ML estimates for real and hypothetical materials:

| Compound | Symmetry | Case | Method | off-diagonal contribution to lattice thermal conductivity in percent |
|---|---|---|---|---|
| BaHfWO6 | #58 | 300 K | ML-r²SCAN | 12.7 |
| Bi2HgO4 | #12 | 300 K | ML-r²SCAN | 11.7 |
| Ra2GeSe4 | #11 | 300 K | ML-r2SCAN+rVV10 | 15.9 |
| PaTlV4FeSbO14 | #23 | 300 K | ML-r2SCAN+U | 28.6 |
| KNaSe | Pnma | at 300 K | ML-r2SCAN+rVV10 | 7.8 |
| BaAgScTe3 | #63 | 300 K | ML-r2SCAN+rVV10 | 10.3 |
| Ra2GdUO6 | #225 | 300 K | ML-r2SCAN+U | 9.1 |
| Tl2SiF6 | #166 | 300 K | ML-r2SCAN+rVV10 | 25.5 |
| LiTiWO4 | P4122 | at 300 K | ML-r2SCAN+U | 5.1 |
| Ag2CdGeS4 | I-42m | at 300 K | ML-r2SCAN+rVV10 | 19.7 |
| Cu3TaTe2S2 | #35 | 300 K | ML-r²SCAN | 0.9 |
| AgSiIO6 | #149 | 300 K | ML-r²SCAN | 3.8 |